Estimated by a model fitted to DFT

At the ML-estimated HSE06 level, the complex formed by Ga substituting for Zr and an interstitial Na atom in baddeleyite (ZrO2) shows a binding energy for n-type limit, EF = Ec (isolated defects minus complex) of 0.77 eV.

At the ML-HSE06 level, the complex formed by Sn substituting for Al and an interstitial H atom in alpha-Al2O3 shows a binding energy for EF = Ev + Eg/2 (isolated defects minus complex) of -0.33 eV.

At the surrogate HSE06 level, interstitial As diffusion in zinc blende ZnSe in F-43m, no. 216 (q = +1) shows a migration barrier of 0.71 eV.

According to ML-predicted HSE06, the complex formed by Ga substituting for O and La substituting for Zr in hafnium zirconium oxide HfZrO4 in Pc, no. 7 (ordered mixed crystal) (remark: shallow levels aren't counted) has a (2+/0) level relative to the valence band maximum of 2.95 eV.

At the ML-HSE06 level, the complex formed by Ga substituting for Si and Y substituting for Si in β-Si3N4 shows a binding energy for Ga_Si^{0} + Y_Si^{+} → (Ga_Si-Y_Si)^{+} (isolated defects minus complex) of 0.5 eV.

At the ML-predicted HSE06 level, the complex formed by Li substituting for Ga and an interstitial Cu atom in wurtzite GaN shows a binding energy for Li_Ga^{2-} + Cu_i^{+} → (Li_Ga-Cu_i)^{-} (isolated defects minus complex) of 2.32 eV.

At the ML-estimated HSE06 level, the complex formed by substitutional Pd and an interstitial Na atom in diamond cubic Si in Fd-3m, no. 227 shows a binding energy for neutral defects (isolated defects minus complex) of 0.86 eV.

At the estimated r²SCAN level, interstitial Ge diffusion in fluorite-type CaF2 in Fm-3m, no. 225 (q = +4) shows a migration barrier of 2.32 eV.

According to surrogate HSE06, the complex formed by antisite Si on the C sublattice and an interstitial K atom in 4H-SiC in P63mc, no. 186 (remark: shallow levels aren't counted) has a (2+/+) level relative to the valence band maximum of 0.01 eV.

At the estimated HSE06 level, the complex formed by Mg substituting for Zn and Mg substituting for Zn in wurtzite ZnO shows a binding energy for Mg_Zn^{0} + Mg_Zn^{0} → (Mg_Zn-Mg_Zn)^{0} (isolated defects minus complex) of -0.01 eV.

At the surrogate HSE06 level, the complex formed by C substituting for Hf and an interstitial Cu atom in ferroelectric orthorhombic HfO2 (remark: shallow levels aren't counted) shows a (4+/3+) level relative to the valence band maximum of 0.39 eV.

According to surrogate r²SCAN, vacancy-mediated Co diffusion on the N sublattice in WC-type TaN in P-6m2, no. 187 has a migration barrier of 4.76 eV.

At the ML-estimated HSE06 level, the complex formed by Ga substituting for La and the O vacancy in A-La2O3 shows a binding energy for Ga_La^{2-} + V_O^{+} → (Ga_La-V_O)^{-} (isolated defects minus complex) of 0.91 eV.

According to ML-estimated HSE06, the complex formed by substitutional I and substitutional Sb in diamond-cubic Ge has a binding energy for I_Ge^{+} + Sb_Ge^{+} → (I_Ge-Sb_Ge)^{2+} (isolated defects minus complex) of 0.22 eV.

According to ML-predicted HSE06, the complex formed by As substituting for P and the P vacancy in zinc blende GaP has a binding energy for As_P^{0} + V_P^{-} → (As_P-V_P)^{-} (isolated defects minus complex) of 0.27 eV.

According to estimated HSE06, the complex formed by Ba substituting for Si and Ti substituting for Si in ZrSiO4 in I41/amd, no. 141 has a binding energy for neutral defects (isolated defects minus complex) of 0.46 eV.

According to surrogate r²SCAN, Hf migration by the vacancy mechanism in TaC in Fm-3m (rock-salt, on C's site, paired with a vacancy of C) has a migration barrier of 4.14 eV.

According to ML-predicted HSE06, the complex formed by B substituting for Sn and an interstitial H atom in α-SnO has a binding energy for neutral defects (isolated defects minus complex) of 1.38 eV.

At the ML-r²SCAN level, interstitial Ca diffusion in rutile GeO2 in P42/mnm, no. 136 (q = +2) shows a migration barrier of 0.45 eV.

According to ML-HSE06, W on Al's site next to a vacancy of N in wurtzite AlN in P63mc (remark: shallow levels aren't counted) has a (+/0) level relative to the valence band maximum of 3.37 eV.

At the surrogate HSE06 level, Ta on Ti's site next to Y on Ti's site in anatase TiO2 in I41/amd shows a binding energy for neutral defects (isolated defects minus complex) of 2.74 eV.

At the ML-r²SCAN level, interstitial Au diffusion in hexagonal BN in P63/mmc, no. 194 (q = 0) shows a migration barrier of 0.25 eV.

According to ML-predicted HSE06, the complex formed by Ca substituting for Cu and Mg substituting for Cu in cuprite (Cu2O) has a binding energy for Ca_Cu^{+} + Mg_Cu^{-} → (Ca_Cu-Mg_Cu)^{0} (isolated defects minus complex) of 0.88 eV.

According to ML-HSE06, the complex formed by Ge substituting for In and interstitial O in indium gallium zinc oxide InGaZnO4 in P2/m, no. 10 (ordered mixed crystal) has a binding energy for Ge_In^{+} + O_i^{+} → (Ge_In-O_i)^{2+} (isolated defects minus complex) of -0.35 eV.